Learned estimates of DFT results for known or invented materials:

[ML-r²SCAN+rVV10 with HSE06 band edges] MgO(100) on a Pb₂O₃(10-1) substrate: valence band offset (MgO relative to Pb₂O₃) = -0.1 eV
[ML-r²SCAN+rVV10 with HSE06 band edges] MgTe(11-20) on a monoclinic HfO₂(10-1) substrate: valence band offset (MgTe relative to HfO₂) = 2.6 eV
[ML-r²SCAN+rVV10 with HSE06 band edges] AgGaS₂(101) on an orthorhombic CsPbBr₃(010) substrate: valence band offset (AgGaS₂ relative to CsPbBr₃) = -0.3 eV
[ML-r²SCAN+rVV10 with HSE06 band edges] SrMg₂As₂(10-11) on a GaSb(111)A substrate: valence band offset (SrMg₂As₂ relative to GaSb) = -0.8 eV
[ML-r²SCAN+rVV10 with HSE06 band edges] Fm-3m Mg2Si(110) on Fm-3m PbTe(100): valence band offset (Mg₂Si relative to PbTe) = 0.6 eV
[ML-r²SCAN+rVV10 with HSE06 band edges] P63/mmc InGaO3(0001) on P63/mmc ScAl3C3(0001): valence band offset (InGaO₃ relative to ScAl₃C₃) = -4.0 eV
[ML-r²SCAN+rVV10 with HSE06 band edges] Pnna BiNbO4(100) on Pnma InSbS3(001): valence band offset (BiNbO₄ relative to InSbS₃) = -1.3 eV
[ML-r²SCAN+rVV10 with HSE06 band edges] AlN(11-20) on a Ca₃SiO(100) substrate: valence band offset (AlN relative to Ca₃SiO) = -4.0 eV
[ML-r²SCAN+rVV10 with HSE06 band edges] AlSb(100) on a LaScO₃(001) substrate, fit 2: valence band offset (AlSb relative to LaScO₃) = 3.6 eV
[ML-r²SCAN+rVV10 with HSE06 band edges] TcP₃(100) on a RuSi(100) substrate: valence band offset (TcP₃ relative to RuSi) = -0.4 eV
[ML-r²SCAN+rVV10 with HSE06 band edges] MgB₄(101) on a MgTe₂O₅(001) substrate: valence band offset (MgB₄ relative to MgTe₂O₅) = 2.0 eV
[ML-r²SCAN+rVV10 with HSE06 band edges] BeO(11-20) on a cubic CdS(110) substrate: valence band offset (BeO relative to CdS) = -2.1 eV
[ML-r²SCAN+rVV10 with HSE06 band edges] P4/nmm LaOBr(001) on I-42d CuInSe2(110): valence band offset (LaOBr relative to CuInSe₂) = -2.4 eV
[ML-r²SCAN+rVV10 with HSE06 band edges] SnTe(100) on a CuInSe₂(110) substrate, fit 2: valence band offset (SnTe relative to CuInSe₂) = 0.8 eV
[ML-r²SCAN+rVV10 with HSE06 band edges] R-3m RbNdS2(10-14) on Pnma LaInO3(001) (remark: 4f levels left out): valence band offset (RbNdS₂ relative to LaInO₃) = 0.9 eV
[ML-r²SCAN+rVV10 with HSE06 band edges] P63/mmc WSe2(0001) on I-42d CuAlS2(110), fit 2: valence band offset (WSe₂ relative to CuAlS₂) = 1.2 eV
[ML-r²SCAN+rVV10 with HSE06 band edges] La₂SiO₅(10-1) on a ZnSiN₂(100) substrate: valence band offset (La₂SiO₅ relative to ZnSiN₂) = -1.0 eV
[ML-r²SCAN+rVV10 with HSE06 band edges] C2/m MgMoO4(010) on R-3 Ba2BiSbO6(11-20): valence band offset (MgMoO₄ relative to Ba₂BiSbO₆) = -2.1 eV
[ML-r²SCAN+rVV10 with HSE06 band edges] MgCN₂(01-12) on a PbSe(100) substrate: valence band offset (MgCN₂ relative to PbSe) = -1.8 eV
[ML-r²SCAN+rVV10 with HSE06 band edges] LaYO₃(100) on a SrTiO₃(100) substrate, fit 2: valence band offset (LaYO₃ relative to SrTiO₃) = -0.2 eV
[ML-r²SCAN+rVV10 with HSE06 band edges] P-3m1 SrMg2Sb2(10-11) on P63mc ZnO(11-20), fit 2: valence band offset (SrMg₂Sb₂ relative to ZnO) = 2.4 eV
[ML-r²SCAN+rVV10 with HSE06 band edges] B₄C(010) on a GaS(0001) substrate: valence band offset (B₄C relative to GaS) = 0.2 eV
[ML-r²SCAN+rVV10 with HSE06 band edges] Fd-3m Ge(110) on P21/m ZrSe3(001): valence band offset (Ge relative to ZrSe₃) = 0.6 eV
[ML-r²SCAN+rVV10 with HSE06 band edges] NaCl(100) on a HfS₂(0001) substrate: valence band offset (NaCl relative to HfS₂) = -0.7 eV